ML estimates for known or invented materials (not calculations):

Crystal, Space group, Case, Functional, Remark, Result
body-centered tetragonal In(110)/cubic ScPt3(100) junction, -, -, ML-r2SCAN+rVV10, this method failed a lab check, work of separation 3.2 J m-2
SrMo2O7, #127, "N_O center, growth conditions giving the lowest defect formation energy", ML-r2SCAN with HSE06 band edges, further charges may be stable, defect formation energy at mid-gap 3.6 eV
LiSr4Sb3O12, #229, -, ML-r2SCAN, -, optical permittivity ε_opt 3.7
BaCuAsS4(102) surface, #82, -, ML-r2SCAN, -, r²SCAN adsorption energy of OH 0.3 eV
amorphous Sn oxynitride with 5% N, -, -, ML-r2SCAN+rVV10, a learned potential made the glass, formation energy per atom -1.7 eV/atom
Ta2Se9, #2, Al_Se center, ML-r2SCAN+rVV10 with HSE06 band edges, further charges may be stable, (-/0) CTL above the VBM 0.9 eV
"P4mm BaTiO3(110) on P4/nmm TbSF(001), fit 2", -, -, ML-r2SCAN+rVV10 with HSE06 band edges, 4f levels left out, E_v(BaTiO3) - E_v(TbSF) -1.3 eV
"SiO2/HfO2 (amorphous, oxide dipole layer with Ta/V = 75/25)", -, -, ML-r2SCAN, a learned potential made the glass; this method failed a lab check; the HfO2 is largely crystalline, change in threshold voltage -0.29 V